- W2MoN3 (P4/mmm), (201) surface: ML-DFT (LDA) work function φ 4.70 eV
- P4_2/mnm molybdenum dioxide (001)/P-4m2 HgCdTe2(100) [zincblende (110)] interface: ML-r2SCAN+rVV10 (remark: this method failed a lab check) work of interfacial separation 0.63 J/m2
- (100) Sn5 Ti1 surface (F-43m): ML-DFT (r2SCAN) work function φ 4.27 eV
- Am1 Cl11 Li1 Ru1 (P31m): ML-r2SCAN+rVV10 electron effective mass m* 10.4 m₀